Surrogate-model predictions

Crystal; Space group; Case; Theory; Remark; Result
2H-MoS2; P63/mmc; substitutional P on the S site in the first coordination shell of substitutional Al on the Mo site; surrogate HSE06; -; binding energy (positive if they attract) (Al_Mo(-1) + P_S(-1) + 2 h⁺ → Al_Mo–P_S(0)) 0.5 eV
monoclinic HfO2; -; sodium at a hafnium site beside magnesium replacing a hafnium atom; ML-estimated HSE06; -; fixed-charge binding energy for Mg_Hf(0) + Na_Hf(-1) → Mg_Hf–Na_Hf(-1) 1.17 eV
rutile SnO2; -; Ge on Sn's site next to a vacancy of O; estimated HSE06; -; pair binding energy (Ge_Sn(0) + v_O(+2) → Ge_Sn–v_O(+2)) 0.45 eV
cuprite Cu2O; -; P_O-H_i complex; ML-HSE06; -; binding energy (attraction positive) for P_O(-1) + H_i(+1) → P_O–H_i(0) 1.37 eV
α-Al2O3; -; first-neighbour pair formed by the Na_i defect and a single C atom replacing Al; ML-HSE06; shallow levels aren't counted; depth of the -3/-4 level below the CBM 1.15 eV
rhombohedral LaAlO3; R-3c; nearest-neighbour configuration of the Ge_Al substitutional defect and Re occupying one Al site; ML-estimated HSE06; -; energy gain upon Ge_Al(+1) + Re_Al(-1) → Ge_Al–Re_Al(0) 0.19 eV
4H-SiC; -; vanadium at an interstitial site adjacent to Cl at the Si position; estimated hybrid DFT (HSE06); shallow levels aren't counted; E(+1/0) - E_VBM 1.74 eV
alpha-GaN; -; N_i-Na_i complex; ML-HSE06; -; binding energy with the Fermi level at the valence band's top -0.73 eV